{"formula": "monoclinic MgCd2Te3", "sg": "Cc", "case": "Li_Cd defect, in the growth that favours it most", "xc": "ML-r²SCAN+rVV10 with HSE06 band edges", "remark": "further charges may be stable", "formation energy (charge -1, Fermi level at VBM) [eV]": 1.31}
{"formula": "tetragonal Hf3GeO8", "sg": "I-42m", "case": "O_i defect, in the growth that favours it most", "xc": "ML-r²SCAN with HSE06 band edges", "remark": "further charges may be stable", "formation energy (charge -1, Fermi level at VBM) [eV]": 6.15}
{"formula": "Hg3Se2Cl2", "sg": "I213", "case": "interstitial H, in the growth that favours it most", "xc": "ML-r²SCAN+rVV10 with HSE06 band edges", "remark": "further charges may be stable", "formation energy (charge -1, Fermi level at VBM) [eV]": 4.06}
{"formula": "monoclinic Zn7GeF16", "sg": "C2", "case": "F_i defect, in the growth that favours it most", "xc": "ML-r²SCAN with HSE06 band edges", "remark": "further charges may be stable", "formation energy (charge -1, Fermi level at VBM) [eV]": 2.94}
{"formula": "AgInTe2", "sg": "I-42d", "case": "Te on In's site, in the growth that favours it most", "xc": "ML-r²SCAN+rVV10 with HSE06 band edges", "remark": "further charges may be stable", "formation energy (charge -1, Fermi level at VBM) [eV]": 2.00}
{"formula": "Mg3Ga2P4", "sg": "I-42m", "case": "Al on P's site, in the growth that favours it most", "xc": "ML-r²SCAN with HSE06 band edges", "remark": "further charges may be stable", "formation energy (charge -1, Fermi level at VBM) [eV]": 4.42}
{"formula": "orthorhombic ScInTe3", "sg": "Cmc21", "case": "V_In defect, in the growth that favours it most", "xc": "ML-r²SCAN+rVV10 with HSE06 band edges", "remark": "further charges may be stable", "formation energy (charge -1, Fermi level at VBM) [eV]": 1.75}
{"formula": "monoclinic ordered In0.125Al0.875N", "sg": "Cm", "case": "H_i defect, in the growth that favours it most", "xc": "ML-r²SCAN with HSE06 band edges", "remark": "further charges may be stable", "formation energy (charge -1, Fermi level at VBM) [eV]": 5.88}